In place of calculations or measurements, all entries below give a machine-learned model's estimate of what the named method would yield. Some random noise has been added.

For the nearest-neighbour configuration of one Bi atom in place of a host O atom and Na substituting for In in InGaZnO4 (P2/m) (remark: all defects neutral), we find the surrogate HSE06 defect-defect binding energy to be 3.2 eV.
For N at an interstitial site at the buried interface of amorphous Ga2O3-covered Si(001) (remark: an idealized interface; a learned potential made the glass), we find the surrogate r2SCAN interfacial segregation energy to be about -2.24 eV.
The surrogate HSE06 prediction for the binding energy of La at a site normally held by W directly beside one As atom in place of a host W atom in WSe2 (P63/mmc) (remark: all defects neutral) is about 0.78 eV.
The surrogate r2SCAN value of the segregation energy per dopant atom for Te substituting for Si at the interface between Nb and SiGe(001) (remark: an idealized interface) is -2.1 eV.
The defect binding energy (pair and separate parts all uncharged, positive means bound) for the first-neighbour pair formed by Ti on the La sublattice and an extra F atom between lattice sites in rhombohedral LaAlO3, according to surrogate HSE06, is 6.36 eV.
What does surrogate HSE06 give for the neutral binding energy (referenced to the two isolated neutral defects, positive if pairing is favoured) of bixbyite Y2O3 containing C at an interstitial site and an extra Mn atom between lattice sites as nearest neighbours? 5.3 eV.
